* CaSi2S5 (space group C2/c), (100) surface, from the bulk band edges: ML-HSE06 valence band maximum below the vacuum level 6.88 eV